Surrogate-model predictions

| Formula | Functional | W$_{sep}$ [J m⁻²] |
|---|---|---|
| Pm-3m ZrIr$_{3}$ (111) on a Pm-3m ThRh$_{3}$ (100) substrate | surrogate r2SCAN+rVV10 | 4.5 |
| Im-3m cesium (111) on a P6/mmm YCu$_{5}$ (0001) substrate | surrogate r2SCAN+rVV10 | 0.86 |